ML estimates for possibly hypothetical materials (not first-principles results):

We ran ML-r²SCAN+rVV10 with HSE06 band edges on interstitial Sb in GaSi2Sb (space group Cc) (remark: further charges may be stable) and found that its (0/1-) charge transition level above the VBM is 0.50 eV.

When Li_Mg in Mg₄P₆ON₁₂ (space group I4̄3m) is calculated with ML-DD-RSH-CAM (remark: further charges may be stable), the (0/1-) charge transition level above the VBM is 1.72 eV.

We ran ML-r²SCAN with HSE06 band edges on Ga_Sn in SrSnTeO₆ (space group P312) (remark: further charges may be stable) and found that its (0/1-) charge transition level above the VBM is 1.81 eV.

When S vacancy in KYP2S6 (space group P-1) is calculated with ML-HSE06 (remark: further charges may be stable), the (0/1-) charge transition level above the VBM is 3.02 eV.

When V_Si in Ag₂HgSiS₄ (space group I4̄2m) is calculated with ML-HSE06 (remark: further charges may be stable), the (0/1-) charge transition level above the VBM is 1.16 eV.

We ran ML-DD-RSH-CAM on V_As in Zn₂Sn₂AsP₃ (space group C2) (remark: further charges may be stable) and found that its (0/1-) charge transition level above the VBM is 0.92 eV.

We ran ML-HSE06 on Si_N in SrThN₂ (space group R3̄m) (remark: further charges may be stable) and found that its (0/1-) charge transition level above the VBM is 1.29 eV.

When Sr on Cs's site in CsTcO4 (space group Pbcn) is calculated with ML-HSE06 (remark: further charges may be stable), the (0/1-) charge transition level above the VBM is 5.16 eV.

When Be_Sn in barium hexafluorostannate (BaSnF₆) (space group R3̄) is calculated with ML-r²SCAN with HSE06 band edges (remark: further charges may be stable), the (0/1-) charge transition level above the VBM is 3.48 eV.

We ran ML-r2SCAN on Al on Si's site in SiO2 (space group P3221) (remark: further charges may be stable) and found that its (0/1-) charge transition level above the VBM is 2.17 eV.

We ran ML-HSE06 on Li_Zn in Zn₂TaN₃ (space group Cmc2₁) (remark: further charges may be stable) and found that its (0/1-) charge transition level above the VBM is 0.26 eV.

When Li on Ca's site in Ca5MgTe6 (space group C2/m) is calculated with ML-r²SCAN+rVV10 with HSE06 band edges (remark: further charges may be stable), the (0/1-) charge transition level above the VBM is 0.09 eV.